Estimates, from a fitted model

# ML-estimated thermal conductivity [W m⁻¹ K⁻¹]; ML-estimated melting point [K]; ML-estimated Debye θ [kelvins]
Gd₃Al₀.₈₅Co₀.₁₅O₆: 2.66, 2328, 418
LaSAuBr: 0.80, 1198, 170
Cu₃NbS₃.₉O₀.₁: 3.62, 1412, 287
GaTe₆Bi₃: 0.72, 831, 152
Ta₄GeSe₄: 1.79, 1709, 221
BeAl₁.₉₈Cr₀.₀₂O₄: 28.6, 2227, 1045
Sc₆ZnTi₆O₂₂: 2.93, 1935, 614
Na₃BeAl₃S₇: 1.58, 1196, 332
Ru₀.₇Pt₀.₃O₂: 36.8, 1653, 502
Pd₀.₇₅Pt₀.₂₅GeS: 4.48, 1265, 347
RbSmZnS₃: 1.28, 1464, 232
BaSi0.96Ge0.04O3: 1.97, 1852, 374
LaO₂: 6.0, 2513, 412
La₀.₀₅Ce₀.₉₅N₀.₉₄: 9.9, 2565, 383
ZrNiSe: 4.28, 1641, 322
Zn₀.₆₈Co₂.₃₂O₄: 8.6, 1846, 514
Zn₆ZrO₈: 4.59, 1966, 444
Ca3GaAs3: 1.81, 1553, 304
Gd₀.₅₅Sm₀.₄₅InO₃: 3.94, 2159, 397
Fm-3m AgPrSe2: 0.92, 1480, 210
VNdTiO₆: 2.72, 1745, 447
AgPSe2: 0.76, 775, 179
CuCr₁.₇₈Si₀.₂₂S₄: 1.87, 1453, 351
CrTeAs (#216): 3.96, 1151, 255
LiZr2PdF11: 1.85, 968, 319
Lu₂Nd₃Sn₂N₉O₃₄: 1.57, 978, 306
P4/nmm YbSbSe2O: 1.07, 1260, 202
NdCd₃P₃: 2.74, 1307, 271
Sc0.98Lu0.02FeO3: 7.7, 1957, 600
MgSnAs₂: 5.6, 1051, 265
K₂BeI₄: 0.63, 697, 121